Ni9Fe2Y9Sr6Sb12 (P2/m, No. 10) | ML-r2SCAN meta-GGA | solar energy absorption of an opaque layer 56.2 %
film of orthorhombic GeSe(100) on cubic ZnGa2O4(110) | ML-r2SCAN+rVV10 | minimum interfacial distance 1.93 angstrom
Ta4Nb3Au (Pmmm) | ML-r2SCAN meta-GGA | small-sphere absorption in water over the 400–700 nm range 14.7 μm²/μm³
calcium ruthenium oxide (Ca2Ru2O7) (Ima2, No. 46) | ML-r2SCAN and HSE06 | longitudinal d_max 2.3 pC/N
Zr2CoAg (Amm2) | ML-r2SCAN meta-GGA | magnon band width 197 meV
barium calcium manganese oxide (Ba2CaMn3O7) (Pmm2, No. 25) | ML-r2SCAN meta-GGA | isochoric specific heat capacity (298 K) 0.457 kJ/(kg K)
Zr2Y2NaKO8 (P-42_1m, No. 113) | ML-r2SCAN with spin–orbit coupling | spin-splitting coefficient α for conduction electrons 0.0335 eV Å
Ru3Hf3GeAs2 (P-62m, No. 189) | ML-r2SCAN meta-GGA | interband ε2 at 5 eV 10.8
barium zirconium indium oxide (Ba8Zr6In2O23) (R-3, No. 148) | ML-r2SCAN meta-GGA | VB1–VB2 splitting 0.000 eV
Y12Ge3PtAu2C6 (P4/mmm, No. 123) | ML-r2SCAN meta-GGA | predicted Eg (with SOC) 0.00 eV
Ca2SiC2 (Ia-3d, No. 230), calculated at 300 K | ML-r2SCAN meta-GGA | median mean free path of heat-carrying phonons 28.9 nm
film of monoclinic CuNbO3(110) on cubic InN(110) | ML-r2SCAN+rVV10 | minimum interfacial distance 1.96 angstrom